Machine-learning estimates, not calculations

surrogate r2SCAN+rVV10 gives P21/m MoTe2(001) on Pm-3m YMg(111) a work of separation of 1.6 J/m².

surrogate r2SCAN+rVV10 gives a CaGa₄O₇(100)/AgScSe₂(101̄2) junction a work of separation of 1.2 J/m².

surrogate r2SCAN+rVV10 gives a PdCu₃(110)/CuSe₂(001) junction a work of separation of 2.1 J/m².

surrogate r2SCAN+rVV10 gives a NiSb(101̄0)/TiRu(100) junction a work of separation of 2.8 J/m².

surrogate r2SCAN+rVV10 gives Fd-3m MgCu2(100) on Fd-3m LuRh2(100) a work of separation of 3.3 J/m².

surrogate r2SCAN+rVV10 gives a film of Li(110) on VSi-terminated V₃Si(001) (remark: this method has passed no lab check, and failed one on pairs that react) a work of separation of 2.2 J/m².

surrogate r2SCAN+rVV10 gives C2/m Nb6C5(11-1) on Pbcn W2C(111) a work of separation of 4.6 J/m².

surrogate r2SCAN+rVV10 predicts that a ZrW₂(111)/CdBr₂(0001) [4H polytype] junction (remark: this method failed a lab check: work of separation) has a work of separation of 1.4 J/m².

surrogate r2SCAN+rVV10 gives P42/nmc ZrO2(100) on Fm-3m RbH(110) a work of separation of 0.9 J/m².

surrogate r2SCAN+rVV10 predicts that a Nb₃Te(111)/GdTaO₄(001) junction (remark: this method failed a lab check: work of separation) has a work of separation of 1.9 J/m².

surrogate r2SCAN+rVV10 predicts that a KNbO₃(100)/CdGeAs₂(100) junction has a work of separation of 0.7 J/m².

surrogate r2SCAN+rVV10 predicts that P63/mmc Ti2GaN(0001) on I4/mmm SrGa4(112) has a work of separation of 3.1 J/m².

surrogate r2SCAN+rVV10 predicts that an Al(100)/AgGaS₂(101) junction (remark: this method failed a lab check: work of separation) has a work of separation of 1.4 J/m².

surrogate r2SCAN+rVV10 predicts that a HfH₂(101)/Ca₂SnO₄(010) junction (remark: this method failed a lab check: work of separation) has a work of separation of 2.8 J/m².

surrogate r2SCAN+rVV10 predicts that P3121 GeO2(10-10) on Fd-3m Ge(110) has a work of separation of 2.2 J/m².

surrogate r2SCAN+rVV10 predicts that an Al(100)/VTc(110) junction has a work of separation of 4.3 J/m².

surrogate r2SCAN+rVV10 predicts that a WSi₂(101)/RbTbSe₂(101̄4) junction (remark: this method failed a lab check: work of separation) has a work of separation of 0.8 J/m².

surrogate r2SCAN+rVV10 gives a Ge₂As₂Te₅(0001)/HfSe₂(0001) junction a work of separation of 0.2 J/m².

surrogate r2SCAN+rVV10 predicts that a ScRh₃(110)/ZnF₂(100) junction (remark: this method failed a lab check: work of separation) has a work of separation of 1.7 J/m².

surrogate r2SCAN+rVV10 predicts that a MgCu₂(110)/Rh(111) junction has a work of separation of 3.7 J/m².

surrogate r2SCAN+rVV10 predicts that a LiGa(111)/MoC(101̄1) junction has a work of separation of 2.3 J/m².

surrogate r2SCAN+rVV10 gives a NbPd₃(001)/YIr₂(100) junction a work of separation of 5.1 J/m².

surrogate r2SCAN+rVV10 predicts that a CaCd₂As₂(0001)/rhombohedral Ga₂O₃(0001) junction has a work of separation of 1.1 J/m².

surrogate r2SCAN+rVV10 predicts that a film of Sc(0001) on corundum-type Al₂O₃(112̄0) (remark: this method failed a lab check: a work of adhesion's change between two substrates) has a work of separation of 2.3 J/m².